LaPaC2 in R-3m, (10-14) surface plane | ML-RPBE | ΔE_CO* (RPBE): -1.62 eV
Ni2Si in Pnma, (121) surface plane | ML-r²SCAN | DFT-r2SCAN adsorption energy of atomic hydrogen: -0.63 eV
Ru5InSn4 in P4/mmm, (110) surface | ML-RPBE | ΔE_CO* (RPBE): -1.97 eV
Re2Os in P63/mmc, (10-10) surface plane | an ML model of the study of adsorption in HSE06 (starting from r2SCAN's structures) | E_ads(O) from HSE06: -1.07 eV
PdCu47Ge6 in P-6, (0001) surface plane | ML-r²SCAN | DFT-r2SCAN adsorption energy of atomic sulfur: -1.29 eV
Ga3SnS4 in P4/mmm, (110) surface plane | an ML model of the study of adsorption in HSE06 (starting from r2SCAN's structures) | E_ads(H) from HSE06: 0.12 eV
VC7S2 in P3, (01-11) surface plane | an ML model of the study of adsorption in HSE06 (starting from r2SCAN's structures) | E_ads(H) from HSE06: -0.51 eV
Si3K in P63/mmc, (10-10) surface | ML-RPBE | ΔE_OH* (RPBE): -0.88 eV